# Machine-learning estimates

We ran ML-r2SCAN on RbH₂PO₂ (31-2) [Cm, monoclinic] and found that its surface energy is 0.15 J/m².